Estimated by a model fitted to DFT

## P63/mmc AlTi4N3(0001) on Fm-3m ThSe(100)
surrogate r2SCAN+rVV10 results
work of separation: 2.36 J/m2

## ZnSe(110) [F-43m]/MgSiAs₂(001) [I-42d] junction
surrogate r2SCAN+rVV10 results
work of separation: 0.78 J/m2

## Hf₅Te₄(110) [I4/m]/CaHBr(001) [P4/nmm] junction
surrogate r2SCAN+rVV10 results
remark: this method failed a lab check: work of separation
work of separation: 0.35 J/m2

## Pbca HfO2(011) on Pnma SrZnO2(001)
surrogate r2SCAN+rVV10 results
work of separation: 2.2 J/m2

## TiW(110) [Fd-3m] [bcc (110)]/Ba₂PCl(10-14) [R-3m] junction
surrogate r2SCAN+rVV10 results
remark: this method failed a lab check: work of separation
work of separation: 1.66 J/m2

## P63/mmc Ru(0001) on P6/mmm La10Si8O3(10-10)
surrogate r2SCAN+rVV10 results
work of separation: 3.42 J/m2

## C2/m Pt3Si(110) on R-3m MgB9N(0001)
surrogate r2SCAN+rVV10 results
remark: this method failed a lab check: work of separation
work of separation: 3.98 J/m2

## Ag₂F(10-10) [P-3m1]/LaSb(100) [Fm-3m] junction
surrogate r2SCAN+rVV10 results
work of separation: 1.61 J/m2

## Ag(100) [Fm-3m]/LaH₂(110) [Fm-3m] junction
surrogate r2SCAN+rVV10 results
work of separation: 1.35 J/m2

## BaAg₂(011) [Imma]/Ag₃Sn(001) [Pmmn] junction
surrogate r2SCAN+rVV10 results
work of separation: 1.37 J/m2

## NiSb(10-11) [P6₃/mmc]/Cu₂S(101) [P4₃2₁2] junction
surrogate r2SCAN+rVV10 results
remark: this method failed a lab check: work of separation
work of separation: 1.67 J/m2

## Sm₂O₂Se(01-11) [P-3m1]/InI(001) [Cmcm] junction
surrogate r2SCAN+rVV10 results
work of separation: 0.41 J/m2